Estimated by a model fitted to DFT

Within surrogate r2SCAN+rVV10, Pm-3m YMg(110) on Pa-3 ZnSe2(110) (remark: this method failed a lab check: work of separation) is found to have a work of separation of 3.3 J/m².

Within surrogate r2SCAN+rVV10, R-3m Pt3Te4(0001) on P21 Te2O5(100) (remark: this method failed a lab check: work of separation) is found to have a work of separation of 0.7 J/m².

B2 SmRh (100)/tetragonal Nb5Ge3 (110) was studied in surrogate r2SCAN+rVV10, where its work of separation equals 4.5 J/m².

the B-terminated aluminium diboride-structured VB2 (0001)–CoAl (110) interface was studied in surrogate r2SCAN+rVV10 (remark: this method has passed no lab check, and failed one on pairs that react), where its work of separation equals 4.1 J/m².

Within surrogate r2SCAN+rVV10, hexagonal NbAu2 (10-10)/orthorhombic GdAlO3 (110) (remark: this method failed a lab check: work of separation) is found to have a work of separation of 2.6 J/m².

the rock salt-structured HfN (110)–Pb (111) interface was studied in surrogate r2SCAN+rVV10 (remark: this method has passed no lab check, and failed one on pairs that react), where its work of separation equals 2 J/m².

P4/mbm Hf3Ge2(110) on P3221 SiO2(10-10) was studied in surrogate r2SCAN+rVV10 (remark: this method failed a lab check: work of separation), where its work of separation equals 3.2 J/m².

orthorhombic LaRh (010)/γ-Ni (111) was studied in surrogate r2SCAN+rVV10, where its work of separation equals 2.9 J/m².

the C40-structured VSi2 (0001)–Ta (110) interface was studied in surrogate r2SCAN+rVV10 (remark: this method has passed no lab check, and failed one on pairs that react), where its work of separation equals 5 J/m².

orthorhombic KCuO2 (110)/hexagonal YCuO2 (11-20) was studied in surrogate r2SCAN+rVV10, where its work of separation equals 1.1 J/m².

hexagonal Ti (10-10)/AlB2-type ThNi2 (10-10) was studied in surrogate r2SCAN+rVV10, where its work of separation equals 4.9 J/m².

face-centered cubic Pb (110)/Chevrel-phase Mo3Te4 (11-20) was studied in surrogate r2SCAN+rVV10, where its work of separation equals 1 J/m².

Within surrogate r2SCAN+rVV10, face-centered cubic Au (100)/tetragonal MnGa (001) is found to have a work of separation of 3.5 J/m².

B35 CoSn (0001)/rhombohedral Al2O3 (01-12) was studied in surrogate r2SCAN+rVV10 (remark: this method failed a lab check: work of separation), where its work of separation equals 1.5 J/m².

Within surrogate r2SCAN+rVV10, rhombohedral HgIn (01-12)/monoclinic Cu6Sn5 (100) is found to have a work of separation of 1.4 J/m².

Within surrogate r2SCAN+rVV10, Ce(111) on MoN-ended MoN(11−20) (δ-MoN structure) (remark: this method has passed no lab check, and failed one on pairs that react) is found to have a work of separation of 3.5 J/m².

Within surrogate r2SCAN+rVV10, B2 TbZn (100)/ε-ZnO2H2 (001) (remark: this method failed a lab check: work of separation) is found to have a work of separation of 2.7 J/m².

Within surrogate r2SCAN+rVV10, P4/mmm PdHg(110) on P-3m1 MgCl2(0001) (remark: this method failed a lab check: work of separation) is found to have a work of separation of 0.2 J/m².

Within surrogate r2SCAN+rVV10, hexagonal Ti (10-10)/orthorhombic Cu2ZnSiS4 (010) (remark: this method failed a lab check: work of separation) is found to have a work of separation of 2.2 J/m².

Pm-3m HoHg(100) on C2/m Sb2AsS2(20-1) was studied in surrogate r2SCAN+rVV10 (remark: this method failed a lab check: work of separation), where its work of separation equals 2.7 J/m².

Within surrogate r2SCAN+rVV10, Cmcm ScSi(010) on I4/mmm In(101) is found to have a work of separation of 1.5 J/m².

Within surrogate r2SCAN+rVV10, P63/mmc CrSb(10-10) on P-6m2 WC(10-10) is found to have a work of separation of 2.4 J/m².

tetragonal TiAl3 (101)/monoclinic Y2SiO5 (11-1) was studied in surrogate r2SCAN+rVV10 (remark: this method failed a lab check: work of separation), where its work of separation equals 1.5 J/m².

cubic TiW (111) [bcc (111)]/cubic TaIr3 (100) was studied in surrogate r2SCAN+rVV10, where its work of separation equals 5.9 J/m².